1. orthorhombic K2NbO2F3 (space group Pnma): ML-DFT (r2SCAN) effective mass of electrons 3.0 m_0
2. monoclinic ordered K3As0.6P0.4 (space group C2/c): ML-r2SCAN+rVV10 effective mass of electrons 0.202 m_0
3. monoclinic EuH17C14Br2N9 (space group C2/c): ML-r2SCAN+rVV10 effective mass of electrons 3.5 m_0
4. orthorhombic CaLaAgTe2S (space group Cmcm): ML-r2SCAN+rVV10 effective mass of electrons 0.63 m_0
5. monoclinic K5TaGaH13 (space group Pm): ML-DFT (r2SCAN) effective mass of electrons 1.41 m_0
6. orthorhombic Na3MoN3 (space group Cmcm): ML-DFT (r2SCAN) effective mass of electrons 0.71 m_0
7. K2TlCrS4 (space group I-42m): ML-r2SCAN+rVV10 effective mass of electrons 1.15 m_0
8. La3Zn6As3WO9 (space group P1): ML-DFT (r2SCAN) effective mass of electrons 0.81 m_0
9. cubic NaZrIrGe (space group F-43m): ML-DFT (r2SCAN) effective mass of electrons 1.13 m_0
10. triclinic C8H11Br2N3O4 (space group P-1): ML-r2SCAN+rVV10 effective mass of electrons 7.0 m_0
11. Rb2KAlO3 (space group Cmme): ML-HSE06 with spin-orbit coupling where it matters, over all directions effective mass of electrons 0.42 m_0
12. orthorhombic GeS2 (germanium disulfide) (space group Pnnm): ML-DFT (r2SCAN) effective mass of electrons 0.48 m_0
13. orthorhombic PbSrNiO4 (space group Imma): ML-r2SCAN+U effective mass of electrons 0.38 m_0
14. tetragonal KMgPO4 (potassium magnesium phosphate) (space group P41): ML-DFT (r2SCAN) effective mass of electrons 0.52 m_0
15. orthorhombic LaBi2N3O12 (space group Pna21): ML-DFT (r2SCAN) effective mass of electrons 4.4 m_0
16. monoclinic Ba2SiTe4 (space group P21/c): ML-r2SCAN+rVV10 effective mass of electrons 0.88 m_0
17. low albite (NaSi3AlO8): ML-DFT (r2SCAN) effective mass of electrons 0.50 m_0
18. SrBi4O7 (space group Pmn21): ML-HSE06 with spin-orbit coupling where it matters, over all directions effective mass of electrons 0.67 m_0
19. GdAsO4 (space group I41/amd): ML-DFT (r2SCAN) effective mass of electrons 0.51 m_0
20. tetragonal Li6BiSbBr6Cl6 (space group P42/m): ML-r2SCAN+rVV10 effective mass of electrons 1.02 m_0
21. rhombohedral Pb4La3BO14 (space group R-3m): ML-DFT (r2SCAN) effective mass of electrons 0.37 m_0
22. monoclinic C16H16ClNO3S (space group P21): ML-r2SCAN+rVV10 effective mass of electrons 7.8 m_0
23. Ag2PS3 (space group P212121): ML-DFT (r2SCAN) effective mass of electrons 0.90 m_0
24. tetragonal CaSnF6 (space group I4/mcm): ML-DFT (r2SCAN) effective mass of electrons 0.73 m_0